Estimates, from a fitted model

# ML-estimated longitudinal sound velocity [km/s]
Mg₁.₉₆Zr₀.₀₄Si₀.₄₉Sn₀.₅Bi₀.₀₁ [Fm3̄m] = 5.9
Ca₅ZnSb₈Mn₆ = 3.99
aluminum oxide (Al₄O₃) = 8.8
ruthenium bromide (Ru₂Br₇) = 2.31
Ca3In2P4 [C2/c] = 5.2
AlFe2C = 7.0
scandium tin arsenide (Sc₅Sn₃As) [P6₃/mcm] = 5.1
titanium rhodium antimonide (TiRhSb) = 5.3
SrNbTe₂Se₂ = 3.23
calcium zinc sulfide (CaZn₂S₂) = 5.4
Fe5B6 = 8.2
GdCr0.07Ni0.93Sb = 4.32
SrFe2 = 4.09
Ti-Pt compound Ti₃Pt₄ = 4.48
zirconium titanium tin carbide (ZrTi₂SnC₂) = 6.9
Li₂P₂Pt = 4.54
Yb-Sc compound Yb₀.₉₅Sc₀.₀₅ = 2.03
cobalt aluminum carbide (Co₂AlC) = 7.0
titanium tin oxide (Ti₄SnO₆) = 6.8
LuCuTe2 = 3.28
Sm-Ce compound Sm₀.₉Ce₀.₁ = 2.85
Ce₀.₀₃Sm₀.₉₇TeAs = 4.02
Sr₃Cd₃AsSb₃ = 3.57
hafnium sulfide (Hf₃S₅) = 4.13
potassium sodium thallium oxide (K₂Na₃TlO₄) = 4.30
AgInSeS = 3.61
Ba₂PSbSe₅ = 3.06
CrCdNi2Sb2 = 4.44
lanthanum platinum selenide (La₆Pt₂Se₁₃) = 3.89
LaNO₄ = 4.82
Fe₂.₈₃₈₈Co₀.₀₆NiAs₁.₉₂Os₀.₁₈₁₂ = 4.98
Y-Bi-Ir compound YBiIr = 3.86